# A fitted model's guesses for real and hypothetical materials (not calculations)

KLi2Ca2SbSe3S3 (C2/m, #12) by ML-DFT-HSE06 => predicted energy gap 1.5 eV
Cs2AgP (Fm-3m, #225) by ML-DFT-HSE06 => predicted energy gap 1.7 eV
LiCaInAsS (R-3m, #166) by ML-DFT-HSE06 => predicted energy gap 1.5 eV
Al7Sn8SbO28 (P1, #1) by an ML model of an optimally tuned hybrid with spin-orbit coupling => predicted energy gap 3.7 eV
Ba3Sr2In2Se6 (R-3m) by ML-DFT-HSE06 => predicted energy gap 1.5 eV
In32Cu2Ag6Te9As28S3 (C2, #5) by ML-DFT-HSE06 => predicted energy gap 0.0 eV
CuCdSrTeO6 (Ibca, #73) by ML-DFT-HSE06 => predicted energy gap 3.3 eV
Sc7Ga24SbO48 (P1, #1) by ML-DFT-HSE06 => predicted energy gap 3.0 eV
ZnSi5Ge7C4 (P-3m1) by ML-DFT-HSE06 => predicted energy gap 0.1 eV
BaAu2SiSe4 (I222) by ML-DFT-HSE06 => predicted energy gap 1.3 eV
C8H8NO9Pr (P-1) by ML-DFT-HSE06 (remark: 4f levels left out) => predicted energy gap 4.1 eV
AcMg3Sb3 (P-1, #2) by ML-DFT-HSE06 => predicted energy gap 1.1 eV
CrVSe2S2 (Pm) by ML-DFT-HSE06 => predicted energy gap 0.0 eV
Pd3PTe4 (I-42m) by ML-DFT-HSE06 => predicted energy gap 0.0 eV
Zr8Ti6Si5Sn3C7 (Pmm2, #25) by ML-DFT-HSE06 => predicted energy gap 0.0 eV
MnCd6Se8 (R-3) by ML-DFT-HSE06 => predicted energy gap 0.0 eV
MnCaSe (F-43m, #216) by ML-DFT-HSE06 => predicted energy gap 1.2 eV
MnSnVO6 (P4_2nm, #102) by ML-DFT-HSE06 => predicted energy gap 2.1 eV
Ba2AuP3 (Fmmm, #69) by ML-DFT-HSE06 => predicted energy gap 0.0 eV
Hf10H10Cl2O3 (P21) by ML-DFT-HSE06 => predicted energy gap 0.0 eV
Li2Ca7Mg12As12O2 (P3m1) by ML-DFT-HSE06 => predicted energy gap 1.8 eV
Ba3ZnO4 (Pmn2_1, #31) by ML-DFT-HSE06 => predicted energy gap 3.4 eV
K9Ga7SeO18 (Pnma, #62) by ML-G0W0 with spin-orbit coupling => predicted energy gap 5.5 eV
Al2Zn5In3Ag25 (P2_1/c, #14) by ML-DFT-HSE06 => predicted energy gap 0.0 eV
Rb2BaZnSb2 (Pmc21) by ML-DFT-HSE06 => predicted energy gap 0.8 eV
TeAlPbSe4 (I-4, #82) by ML-GW (G₀W₀@HSE06) => predicted energy gap 1.0 eV
Ba3TeSe2 (Cmc2_1, #36) by ML-evGW0 => predicted energy gap 3.6 eV
Zn4Zr3O10 (C2/c) by ML-DFT-HSE06 => predicted energy gap 4.9 eV
Mn3SrIrO6 (R-3c, #167) by ML-DFT-HSE06 => predicted energy gap 1.8 eV
Mg2InTaN4 (I-4, #82) by ML-DFT-HSE06 => predicted energy gap 3.6 eV
C16H8I2F4N2 (P-1) by ML-DFT-HSE06 => predicted energy gap 3.8 eV
Ni3In2O5Cl2 (I4/mmm, #139) by ML-DFT-HSE06 => predicted energy gap 3.0 eV